## CoTbO$_3$ [#148]
ML-r²SCAN results
effective mass (holes): 6.5 m_e

## C$_{10}$H$_{15}$NO$_2$S [#4]
ML-r2SCAN+rVV10 results
effective mass (holes): 9.7 m_e

## SrTi2O5 [C2]
ML-r²SCAN results
effective mass (holes): 2.76 m_e

## CaSiAs$_2$S$_6$ [#14]
ML-r²SCAN results
effective mass (holes): 2.23 m_e

## BaIn$_2$Se$_4$ [#66]
ML-r2SCAN+rVV10 results
effective mass (holes): 0.97 m_e

## Ba$_2$CrTaO$_6$ [#225]
ML-r2SCAN+U results
effective mass (holes): 3.3 m_e

## CuSiF$_6$ [#148]
ML-r2SCAN+U results
effective mass (holes): 16.0 m_e

## Mg$_3$Si$_2$Se$_6$ [#163]
ML-r2SCAN+rVV10 results
effective mass (holes): 1.24 m_e